Machine-learning estimates, not calculations

{"formula": "Ni3P(101) on top of MgGeP2(110)", "xc": "ML-r2SCAN+rVV10", "remark": "this method failed a lab check: work of separation", "W_sep [J/m²]": 2.2}
{"formula": "PrB6(111) on top of ScSi(001)", "xc": "ML-r2SCAN+rVV10", "W_sep [J/m²]": 1.8}
{"formula": "RbLuO2(10-14) on top of HfSiO4(101)", "xc": "ML-r2SCAN+rVV10", "W_sep [J/m²]": 1.5}
{"formula": "cubic ZrO2(110) on top of Pb3O4(100)", "xc": "ML-r2SCAN+rVV10", "W_sep [J/m²]": 1}
{"formula": "ZrN(100) on top of NdHg(110)", "xc": "ML-r2SCAN+rVV10", "W_sep [J/m²]": 1.8}
{"formula": "K2SnCl6(110) on top of Rb2TeCl6(110)", "xc": "ML-r2SCAN+rVV10", "W_sep [J/m²]": 0.3}
{"formula": "Fe(110) on top of Li2S(111)", "xc": "ML-r2SCAN+rVV10", "remark": "this method failed a lab check: work of separation", "W_sep [J/m²]": 0.7}
{"formula": "Fm-3m Cu(100) on P4/mmm NbRu(101)", "xc": "ML-r2SCAN+rVV10", "W_sep [J/m²]": 4}
{"formula": "YCuO2(11-20) on top of MgO(100)", "xc": "ML-r2SCAN+rVV10", "W_sep [J/m²]": 1.1}
{"formula": "CrO2(110) on top of HoRh(110)", "xc": "ML-r2SCAN+rVV10", "W_sep [J/m²]": 3.3}
{"formula": "P-62m Pd2Ge(10-10) on Pnma ZrPtGe(001)", "xc": "ML-r2SCAN+rVV10", "W_sep [J/m²]": 3.1}
{"formula": "HoTe(100) on top of AuZn(110)", "xc": "ML-r2SCAN+rVV10", "W_sep [J/m²]": 1.4}